Machine-learning estimates, not calculations

{"formula": "bixbyite In2O3", "case": "Li interstitial and Zr substituting for In side by side", "xc": "ML-predicted HSE06", "reaction energy gain for Zr_In(+1) + Li_i(+1) → Zr_In–Li_i(+2) [eV]": -0.35}
{"formula": "rutile GeO2", "case": "lithium in place of one germanium atom paired with zinc substituting for germanium", "xc": "ML-predicted HSE06", "binding energy when E_F lies at the valence band's top [eV]": 1.24}
{"formula": "wurtzite ZnO", "sg": "P63mc", "case": "Al_Zn-Zn_O pair", "xc": "ML-HSE06", "charge-conserving binding energy for Al_Zn(+1) + Zn_O(+2) → Al_Zn–Zn_O(+3) [eV]": -1.06}
{"formula": "rock-salt MgO", "case": "Cl_O-N_i complex", "xc": "ML-HSE06", "fixed-charge binding energy (q = +1) [eV]": -0.2}
{"formula": "zinc-blende SiGe", "sg": "F-43m", "case": "Sc_Si-F_i pair, an ordered alloy", "xc": "surrogate HSE06", "binding energy of the neutral pair [eV]": 1.54}
{"formula": "zinc-blende BAs", "case": "Be_B-Ge_B complex", "xc": "surrogate HSE06", "fixed-charge binding energy (q = 0) [eV]": 0.44}
{"formula": "bulk 2H-MoS2", "case": "nearest-neighbor pair of Nb at a Mo site and substitutional La on the Mo sublattice", "xc": "ML-estimated HSE06", "pair binding energy for a Fermi level at mid-gap [eV]": -0.41}
{"formula": "bixbyite Sc2O3", "case": "nearest-neighbor pair of the Sc vacancy and Mg replacing a Sc atom", "xc": "ML-HSE06", "pair binding energy at total charge -1 [eV]": 0.29}